Estimated by a model fitted to DFT

| crystal | functional | remark | work of separation [J/m²] |
|---|---|---|---|
| CuZn(110)/MoSi-terminated Mo3Si(001) (A15 structure) interface | surrogate r2SCAN+rVV10 | this method has passed no lab check, and failed one on pairs that react | 3.18 |
| hexagonal WC(11-20)/1:2 ordered perovskite Ba3MgNb2O9(0001) stack | surrogate r2SCAN+rVV10 | this method failed a lab check: work of separation | 2.33 |
| cubic YP(100)/hexagonal YCu5(10-10) stack | surrogate r2SCAN+rVV10 | - | 1.59 |
| P4/nmm CuMnAs(001) on Fm-3m Al(100) | surrogate r2SCAN+rVV10 | - | 3.12 |
| hexagonal Nb3S4(10-10)/CsCl-type SmRh(100) stack | surrogate r2SCAN+rVV10 | - | 2.45 |
| orthorhombic CaSO4(100)/trigonal BiPO4(10-10) stack | surrogate r2SCAN+rVV10 | - | 0.97 |
| hexagonal Mg(10-10)/tetragonal VNi3(001) stack | surrogate r2SCAN+rVV10 | - | 2.98 |
| RuAl(110) on Ta2Si(101) (CuAl2 structure) | surrogate r2SCAN+rVV10 | this method has passed no lab check, and failed one on pairs that react | 4.49 |
| orthorhombic GeS(001)/cubic Sc4C3(110) stack | surrogate r2SCAN+rVV10 | - | 2.5 |
| paraelectric BaAl2O4(0001)/rhombohedral Bi2Te3(0001) stack | surrogate r2SCAN+rVV10 | - | 0.37 |
| trigonal SrZn2P2(10-11)/orthorhombic Sr2Ge(001) stack | surrogate r2SCAN+rVV10 | - | 0.78 |
| bcc W(111)/hexagonal ZrB2(10-11) stack | surrogate r2SCAN+rVV10 | - | 3.88 |
| trigonal HfTe2(0001)/trigonal Zr5Te6(10-10) stack | surrogate r2SCAN+rVV10 | - | 0.27 |
| D022 NbGa3(112)/cubic Nb3Pt(100) stack | surrogate r2SCAN+rVV10 | - | 4.25 |
| Pbcn V2C(110) on Pca21 ZrO2(110) | surrogate r2SCAN+rVV10 | this method failed a lab check: work of separation | 3.54 |
| bcc V(110)/layered LiNbO2(0001) stack | surrogate r2SCAN+rVV10 | this method failed a lab check: work of separation | 0.85 |
| Zr(0001)/TaN(10−10) (tungsten carbide structure) interface | surrogate r2SCAN+rVV10 | this method has passed no lab check, and failed one on pairs that react | 4.1 |
| tetragonal Sn(110)/CsCl-type TmTl(110) stack | surrogate r2SCAN+rVV10 | - | 1.7 |
| Fm-3m Th(111) on Pnnm InS(101) | surrogate r2SCAN+rVV10 | this method failed a lab check: work of separation | 2.15 |
| cubic FeRh(100)/monoclinic As2Te3(100) stack | surrogate r2SCAN+rVV10 | this method failed a lab check: work of separation | 2.58 |
| cubic Ir(100)/tetragonal Zr9S2(001) stack | surrogate r2SCAN+rVV10 | - | 6.14 |
| trigonal SrZn2As2(10-11)/tetragonal PbTiO3(100) stack | surrogate r2SCAN+rVV10 | - | 1.12 |
| Pnnm PtGe2(010) on P42/mnm SnO2(110) | surrogate r2SCAN+rVV10 | this method failed a lab check: work of separation | 1.27 |
| P-62m TaN(11-20) on P4/mmm NbRu(110) | surrogate r2SCAN+rVV10 | - | 3.99 |